Estimated by a model fitted to DFT

θ-Al2O3, complex of substitutional iodine on the oxygen sublattice and indium on the aluminum site / ML-predicted HSE06 (remark: shallow levels aren't counted) / ε(+1/-1) above the valence band maximum 5.98 eV
SiC, +2 state of interstitial Co, 4H / estimated r2SCAN / long-range migration barrier 2.33 eV
wurtzite GaN, In on Ga's site next to Ti on Ga's site / ML-estimated HSE06 / binding energy when E_F lies at the valence band's top 0.07 eV
ZrO2 (P42/nmc), substitutional S on the O sublattice diffusing with a O vacancy carrying total charge +2, tetragonal / ML-estimated HSE06 / rate-limiting migration barrier 1.6 eV